Surrogate-model predictions

Task: estimate the ML-predicted HSE06 result for the Te_O-Cl_i complex in rutile GeO2 (space group P42/mnm) (remark: shallow levels aren't counted).
Answer: transition level below conduction band (+5/+3) 3.56 eV

Q: What does ML-estimated HSE06 give for a nickel atom at an interstitial site beside substitutional silicon on the arsenic sublattice in ZB GaAs (remark: shallow levels aren't counted)?
A: The transition level below conduction band (0/-1) is 0.78 eV.

Task: estimate the surrogate HSE06 result for a Na interstitial beside Zr on the Si site in beta-Si3N4 (remark: shallow levels aren't counted).
Answer: transition level below conduction band (+1/0) 2.07 eV

Q: What does ML-predicted HSE06 give for the C_O-Fe_i pair in monoclinic HfO2 (remark: shallow levels aren't counted)?
A: The E_C − ε(+8/+6) is 4.28 eV.

Task: estimate the ML-HSE06 result for the K_i defect and one Mn atom in an interstitial position on neighbouring sites in zinc-blende InP (remark: shallow levels aren't counted).
Answer: transition level below conduction band (+2/+1) 0.59 eV

Task: estimate the ML-predicted HSE06 result for a pair made of a vanadium interstitial defect and Nb on the Cu site in Cu2O (space group Pn-3m) (remark: shallow levels aren't counted).
Answer: transition level below conduction band (+4/+3) 1.9 eV

Q: What does ML-estimated HSE06 give for the Cd_In-F_i complex in bixbyite In2O3 (remark: shallow levels aren't counted)?
A: The transition level below conduction band (+1/0) is 2.3 eV.

Task: estimate the ML-predicted HSE06 result for a nearest-neighbor pair of Ta in place of one Zr atom and Ta in place of one Zr atom in monoclinic ZrO2 (remark: shallow levels aren't counted).
Answer: +1/0 level below the conduction band minimum 0.69 eV

Task: estimate the ML-predicted HSE06 result for Mn on Ge's site next to interstitial O in zinc-blende SiGe (space group F-43m) (an ordered alloy) (remark: shallow levels aren't counted).
Answer: transition level below conduction band (+1/0) 0.79 eV

Q: What does estimated HSE06 give for Te on C's site next to interstitial C in C (space group Fd-3m) (remark: shallow levels aren't counted)?
A: The +2/+1 thermodynamic level below the CBM is 4.37 eV.

Task: estimate the estimated HSE06 result for substitutional beryllium on the molybdenum sublattice paired with an extra, interstitial oxygen atom in bulk 2H-MoS2 (remark: shallow levels aren't counted).
Answer: CBM-referenced depth of ε(-2/-3) 0.22 eV

Task: estimate the ML-predicted HSE06 result for B on Zr's site next to Mg on Hf's site in HfZrO4 (space group Pc) (an ordered alloy) (remark: shallow levels aren't counted).
Answer: transition level below conduction band (0/-1) 4.26 eV